# Learned estimates of DFT results for real and hypothetical materials (not first-principles results)

Calculations on the hexagonal ThNi2 (0001)/cubic LaAlO3 (110) interface with ML-r2SCAN+rVV10 (remark: this method failed a lab check) yield an ideal work of separation of 1.71 J/m^2.
Calculations on Aea2 Si2CN4(100) on I41/amd YPO4(100) with ML-r2SCAN+rVV10 (remark: this method failed a lab check) yield an ideal work of separation of 1.39 J/m^2.
With ML-r2SCAN+rVV10, we obtain for Fm-3m Rb2SnCl6(110) on Fm-3m Na2O(110) (remark: this method failed a lab check) an ideal work of separation of 0.46 J/m^2.
Calculations on R-3m Ba3P2O8(0001) on P63/mmc WSe2(0001) with ML-r2SCAN+rVV10 (remark: this method failed a lab check) yield an ideal work of separation of 0.30 J/m^2.
With ML-r2SCAN+rVV10, we obtain for the cubic ZnGa2O4 (100)/hexagonal BaAgP (10-10) interface (remark: this method failed a lab check) an ideal work of separation of 1.41 J/m^2.
Calculations on the cubic Pt (100)/tetragonal SnO2 (110) interface, fit 3 with ML-r2SCAN+rVV10 (remark: this method failed a lab check) yield an ideal work of separation of 1.70 J/m^2.
With ML-r2SCAN+rVV10, we obtain for Ia-3 Dy2O3(110) on P-3m1 CaZn2P2(0001) (remark: this method failed a lab check) an ideal work of separation of 1.23 J/m^2.
With ML-r2SCAN+rVV10, we obtain for the cubic SrMg (111)/trigonal CaI2 (0001) interface (remark: this method failed a lab check) an ideal work of separation of 0.23 J/m^2.
Calculations on the orthorhombic HfSi2 (021)/orthorhombic Si2N2O (100) interface with ML-r2SCAN+rVV10 (remark: this method failed a lab check) yield an ideal work of separation of 2.58 J/m^2.
Calculations on the cubic AgCl (110)/cubic PrMg2 (110) interface with ML-r2SCAN+rVV10 (remark: this method failed a lab check) yield an ideal work of separation of 2.46 J/m^2.
With ML-r2SCAN+rVV10, we obtain for the cubic InSb (110)/cubic GaP (110) interface, fit 2 (remark: this method failed a lab check) an ideal work of separation of 0.63 J/m^2.
With ML-r2SCAN+rVV10, we obtain for the trigonal HfTe2 (0001)/monoclinic Cu2SnS3 (010) interface (remark: this method failed a lab check) an ideal work of separation of 0.24 J/m^2.
With ML-r2SCAN+rVV10, we obtain for the tetragonal ZrS (001)/monoclinic Ga2Se3 (010) interface (remark: this method failed a lab check) an ideal work of separation of 0.59 J/m^2.
Calculations on the cubic TiN (100)/monoclinic CaAl4O7 (100) interface with ML-r2SCAN+rVV10 (remark: this method failed a lab check) yield an ideal work of separation of 0.90 J/m^2.
With ML-r2SCAN+rVV10, we obtain for the rhombohedral Mo3Te4 (11-20)/trigonal Sc2C (0001) interface (remark: this method failed a lab check) an ideal work of separation of 2.25 J/m^2.
Calculations on the tetragonal CaWO4 (001)/tetragonal SnO (001) interface with ML-r2SCAN+rVV10 (remark: this method failed a lab check) yield an ideal work of separation of 0.36 J/m^2.
Calculations on the cubic Cu (100)/hexagonal MoSe2 (0001) interface with ML-r2SCAN+rVV10 (remark: this method failed a lab check) yield an ideal work of separation of 0.98 J/m^2.
With ML-r2SCAN+rVV10, we obtain for P63/mmc SrIn2P2(0001) on R-3m B(11-20) (remark: this method failed a lab check) an ideal work of separation of 2.40 J/m^2.
With ML-r2SCAN+rVV10, we obtain for the monoclinic ZnSiO3 (110)/orthorhombic BiGaO3 (001) interface (remark: this method failed a lab check) an ideal work of separation of 1.22 J/m^2.
Calculations on the orthorhombic ZrGe (110)/cubic GaAs (110) interface with ML-r2SCAN+rVV10 (remark: this method failed a lab check) yield an ideal work of separation of 1.39 J/m^2.
Calculations on the tetragonal In (110)/rhombohedral La2GeI2 (0001) interface with ML-r2SCAN+rVV10 (remark: this method failed a lab check) yield an ideal work of separation of 0.28 J/m^2.
Calculations on the cubic Yb (100)/cubic CaSe (100) interface with ML-r2SCAN+rVV10 (remark: this method failed a lab check) yield an ideal work of separation of 0.71 J/m^2.
Calculations on the cubic LaPt2 (100)/cubic HoAs (100) interface with ML-r2SCAN+rVV10 (remark: this method failed a lab check) yield an ideal work of separation of 1.75 J/m^2.
Calculations on the cubic AlP (110)/tetragonal Si3Ge (112) [diamond structure (110)] interface with ML-r2SCAN+rVV10 (remark: this method failed a lab check) yield an ideal work of separation of 2.68 J/m^2.
Calculations on the trigonal ZrSe2 (0001)/rhombohedral Bi (0001) interface with ML-r2SCAN+rVV10 (remark: this method failed a lab check) yield an ideal work of separation of 0.37 J/m^2.
With ML-r2SCAN+rVV10, we obtain for the tetragonal LaSF (001)/tetragonal CuGaS2 (110) interface (remark: this method failed a lab check) an ideal work of separation of 0.63 J/m^2.
Calculations on the rhombohedral ZnPtF6 (01-12)/InSe (0001) (P6_3/mmc) interface with ML-r2SCAN+rVV10 (remark: this method failed a lab check) yield an ideal work of separation of 0.20 J/m^2.
With ML-r2SCAN+rVV10, we obtain for F-43m TiCoSb(110) on Fm-3m SrF2(111) (remark: this method failed a lab check) an ideal work of separation of 0.80 J/m^2.
Calculations on R-3c RhF3(10-14) on I-42d CdSnP2(110) with ML-r2SCAN+rVV10 (remark: this method failed a lab check) yield an ideal work of separation of 2.53 J/m^2.
With ML-r2SCAN+rVV10, we obtain for the cubic TmIn3 (100)/cubic Na2Se (111) interface (remark: this method failed a lab check) an ideal work of separation of 0.52 J/m^2.
With ML-r2SCAN+rVV10, we obtain for the cubic ScPtSb (110)/orthorhombic BaTiO3 (010) interface, fit 2 (remark: this method failed a lab check) an ideal work of separation of 1.47 J/m^2.
Calculations on P63/mmc CrSb(10-10) on I-42d CuGaSe2(101) with ML-r2SCAN+rVV10 (remark: this method failed a lab check) yield an ideal work of separation of 0.92 J/m^2.